Calculated results with some random noise added

Crystal	Space group	Case	Theory	Result
baddeleyite-type HfO₂	-	Si–Si defect pair (Si_{Hf}–Si_{Hf})	approximate HSE06	donor ionization energy (+1/0) 5.01 eV
α-Al₂O₃	R3̄c	C atom occupying an O lattice site (C_{O})	approximate HSE06	(+3/+2) defect level below the bottom of the conduction band 5.91 eV